triclinic MgTl2Se2S2 (P1), V_Mg defect
functional: ML-hybrid DFT (HSE06)
remark: further charges may be stable
transition level above valence band (0/-1): 0.86 eV

monoclinic Ag2Al2Te3S (C2), N_Te defect
functional: ML-r2SCAN+rVV10 with HSE06 band edges
remark: further charges may be stable
transition level above valence band (0/-1): 0.07 eV

monoclinic V2O3(SeO3)2 (P2_1/c), Zn_V defect
functional: ML-r2SCAN+rVV10 with HSE06 band edges
remark: further charges may be stable
transition level above valence band (0/-1): 1.67 eV

rhombohedral La3AsS3 (R3c), As_S defect
functional: ML-hybrid DFT (HSE06)
remark: further charges may be stable
transition level above valence band (0/-1): 0.26 eV